Rough figures, taken from calculations and perturbed at random.

Modelling a fluorine–tungsten defect pair (FO–WIn) in InGaZnO₄ (indium gallium zinc oxide) (#10, ordered alloy) with approximate DFT-HSE06, one finds that the pairing energy ((F_O-W_In)••• formed from F_O• + W_In••, positive means attraction) is -0.55 eV.
Approximate DFT-r2SCAN transition level ε(+1/0) measured from the VBM for a germanium–magnesium defect pair (GeGa–MgGa) in monoclinic Ga₂O₃: about -0.2 eV.
System: the Ca₂Nb₂O₇(110) (Fd3̄m)/CuGaS₂(110) (I4̄2d) heterojunction; functional: approximate r2SCAN+rVV10 with HSE06 band edges; valence band offset ΔE_v (positive if lower in the substrate): about -1.11 eV.
Result for an aluminum–boron defect pair (AlB–BN) in hexagonal BN (remark: Al_B–B_N(+4) may not be converged; B_N(+1) may not be converged), approximate DFT-HSE06 level, pairing energy ((Al_B-B_N)•••• formed from Al_B× + B_N• + 3 h⁺, positive means attraction): 3.26 eV.
Density functional theory with approximate DFT-r2SCAN puts the highest transition state energy for dopant hopping for silicon-vacancy-assisted migration of silicon-site germanium in TiSi₂ (titanium silicide) (#70, C54) at about 0.30 eV.
For a gallium–copper defect pair (Ga_Al–Cuᵢ) in corundum (Al₂O₃) (remark: the host may rearrange around Ga_Al–Cu_i(-1)), the transition level ε(+1/−1) measured from the VBM expected from approximate DFT-HSE06 is 6.53 eV.
Density functional theory with approximate DFT-HSE06 puts the transition level ε(+1/0) measured from the VBM for Si on La's site next to Sr on La's site in hexagonal La2O3 (P-3m1) at 0.39 eV.
The transition level ε(+5/+3) measured from the VBM that approximate DFT-HSE06 assigns to a silver–sulfur defect pair (AgZn–SO) in ZnO (zinc oxide) (remark: Ag_Zn–S_O(+5) can rearrange into a lower defect; Ag_Zn–S_O(+5) has rearranged away from the named sites; the host may rearrange around Ag_Zn–S_O(+5); Ag_Zn–S_O(+5) may not be converged) is 0.30 eV.
Property: 3D migration energy barrier E_m; system: tin diffusing interstitially in SrTiO₃ (strontium titanium oxide) (#140, tetragonal, charge state +4); approximate DFT-HSE06 value: 2.22 eV.
Based on approximate DFT-r2SCAN, the activation energy for diffusion for copper-vacancy-assisted migration of copper-site magnesium in Cu is estimated at about 1.91 eV.
At the approximate DFT-r2SCAN level, the vacancy formation energy E_f for rhodium-vacancy-assisted migration of rhodium-site indium in Rh is 1.74 eV.
Note on an oxygen divacancy (VO–VO) in quartz (SiO₂) (#154) (remark: v_O–v_O(+4) may not be converged): pairing energy (E_F at the VBM, positive means attraction) with approximate DFT-HSE06 is 0.58 eV.
The table lists the approximate r2SCAN with HSE06 band edges E_F − E_v at the interface for a film of Ti₂AlN on GaN(0001̄) (remark: this method failed its lab check) as about 3.53 eV.
